Estimates from a network trained on simulations for real and hypothetical materials (not first-principles results).

We ran ML-r2SCAN on the Th-Cu compound ThCu3 [Pm-3m] and found that its min(E_non-FM) − EFM is -1 meV per magnetic atom. When MgTe2I6 [Fddd] is calculated with ML-r²SCAN+rVV10, the elastic tensor component C44 is 4.9 GPa. We ran ML-r2SCAN on Sc6Ti4Fe2Si6Ir7 [I2_12_12_1] and found that its absorption cross section per unit volume of a small sphere in water from 700 to 1350 nm is 3.80 μm²/μm³. When the yttrium vanadium sulfide YVS3 [Pnma] is calculated with ML-r²SCAN with spin–orbit coupling, the spin-splitting energy ΔE (CB) is 0.0 meV. We ran ML-r²SCAN+U shifted to the HSE06 gap on Mn(SeO4)F [P-1] and found that its RI (long-wavelength limit) is 1.85. When the cesium thallium bromide Cs2TlBr5 [I4mm] is calculated with ML-r²SCAN+rVV10 shifted to the HSE06 gap, the refractive index n (λ = 589 nm) is 2.07. We ran ML-r²SCAN+rVV10 on a CaHBr(001)/Cu3PSe4(110) stack and found that its shortest distance across the interface is 3.24 Å. We ran ML-r2SCAN on Mg2BN2Br [R-3m] and found that its E_coh is 4.72 eV per atom. We ran ML-r2SCAN on ScZn2MoO6 [Pc] and found that its estimated min. direct gap is 0.74 eV. When SbIn4Zn2Al [R-3m] is calculated with ML-r2SCAN, the DOS at the Fermi level is 0.358 per eV per atom. When Mg2HfCrN4 [P2/m] is calculated with ML-r2SCAN, the dip position in the reflection spectrum is 638 nm. When Fm-3m NaBr(110) on P4/nmm TmOI(001) is calculated with ML-r²SCAN+rVV10, the shortest distance across the interface is 3.52 Å. We ran ML-r²SCAN+rVV10 shifted to the HSE06 gap on the lanthanum indium sulfide LaInS2 [P6_3/mmc] and found that its RI (long-wavelength limit) is 2.68. We ran ML-r²SCAN+rVV10 on the potassium uranium chloride K2UCl6 [P-31m] and found that its electron eff. mass (ab plane) is 31 mₑ. When Ho5Ga3Se12 [Ia-3d] is calculated with ML-HSE06 (remark: 4f levels left out), the estimated SOC-corrected band gap is 1.49 eV. When FeBS3 [Pnma] is calculated with ML-r²SCAN+rVV10, the min(E_non-FM) − EFM is -118 meV per magnetic atom.